Surrogate-model predictions

According to ML-predicted r²SCAN+rVV10, the P-6m2 LiPd(10-11)/R-3c Ga2O3(01-12) interface (remark: this method failed a lab check: work of separation) has an ideal work of separation (W_sep) of 2 J m-2.
At the ML-predicted r²SCAN+rVV10 level, TaN-terminated Ta2N(−12−11) covered by Ba(110) (remark: this method has passed no lab check, and failed one on pairs that react) shows a separation work of 1.7 J m-2.
According to ML-predicted r²SCAN+rVV10, the P63mc ZnS(10-10)/P4/nmm Bi2OS2(001) interface has an ideal work of separation (W_sep) of 0.5 J m-2.
According to ML-predicted r²SCAN+rVV10, the Cmcm ZrGe2(010)/C2/m Hf2Te(001) interface has an ideal work of separation (W_sep) of 1.9 J m-2.